The following values are all machine-learning estimates of the named functional's results, rather than calculations or measurements. Some random noise has been added.

The ML-predicted DFT (r2SCAN) functional places the relaxed work of separation (cost per unit area of detaching the film, with the impurity on the more favourable face) for Li(110) deposited over 7.8 H atoms per square nanometre on N-terminated ε-Fe2N-structured Ta2N(-12-11) (remark: not checked against measurements) at 1.9 J/m².
ML-predicted r2SCAN+rVV10 predicts the relaxed separation work (lower of the values for leaving the impurity on the film or on the substrate) for the interface between Mo(110) and Co2Si-structured Ni2Si(100) containing S at a dose of 7.7e14 cm^-2 (remark: this method has passed no lab check, and failed one on pairs that react) to be about 1.7 J/m².
Our ML-predicted r2SCAN+rVV10 estimate of the relaxed separation energy per unit area for Sc(0001) deposited over a sheet density of 1.2e15 P atoms per cm² on B-terminated aluminium diboride-structured ZrB2(0001) (remark: this method has passed no lab check, and failed one on pairs that react) is 0.4 J/m².
Method: ML-predicted r2SCAN+rVV10; property: work of adhesion (energy per area to part the interface into relaxed surfaces, leaving the impurity where the energy is lower); structure: a layer of Al(001) on a substrate of cubic perovskite-structured SrVO3(110) with 1.1e15 C atoms per square centimetre sandwiched between them (remark: this method has passed no lab check, and failed one on pairs that react); value: about 1.4 J/m².
Entry for the interface between Ir(111) and Pt-terminated delafossite-structured PtCoO2(0001) containing a sheet density of 1.0e15 C atoms per cm² (remark: not checked against measurements): ML-predicted DFT (r2SCAN) interfacial work of separation (both surfaces relaxed, impurity retained by the one that binds it more strongly) = about 4.23 J/m².
ML-predicted DFT (r2SCAN) predicts the relaxed interfacial work of separation for the Be(0001)-on-Nb-terminated aluminium diboride-structured NbB2(0001) interface carrying 6.9e14 O atoms per square centimetre (remark: not checked against measurements) to be 2.3 J/m².
Density functional theory with ML-predicted DFT (r2SCAN) puts the work of separation for TiN(001) in contact with TiO2-terminated cubic perovskite-structured SrTiO3(001) across an interface containing N at a dose of 2.6e14 cm^-2 (remark: not checked against measurements) at 1.13 J/m².
Going by ML-predicted r2SCAN+rVV10, the work of separation after relaxation for Cu(111) in contact with B-terminated rhenium diboride-structured ReB2(0001) across an interface containing 0.22 ML of Ti (remark: this method has passed no lab check, and failed one on pairs that react) should be about 1.8 J/m².
Applied to rhombohedral perovskite-structured LaAlO3(11-20) covered first with 6.2 O atoms per square nanometre and then with Na(110) (remark: this method failed a lab check: a work of adhesion's change between two substrates), ML-predicted r2SCAN+rVV10 gives the separation energy per unit area (after relaxation, impurity kept on the side that minimizes the energy) as about 1.2 J/m².
Our ML-predicted DFT (r2SCAN) estimate of the work of separation (relaxed, with the impurity staying on whichever surface gives the lower energy) for the Ni(111)/ZrO2(111) (baddeleyite type) junction incorporating 8.1 atoms/nm² of P (remark: not checked against measurements) is 0.08 J/m².
Based on ML-predicted r2SCAN+rVV10, the work of separation for the Ru(0001)/tugarinovite-structured MoO2(100) interface after the addition of 11.0 atoms/nm² of Si (remark: this method has passed no lab check, and failed one on pairs that react) is estimated at 2.4 J/m².
The relaxed work of separation that ML-predicted DFT (r2SCAN) assigns to the interface between TiN(001) and C-terminated ζ-Fe2N-structured W2C(110) containing N at a coverage of 0.39 ML (remark: not checked against measurements) is about 1.6 J/m².
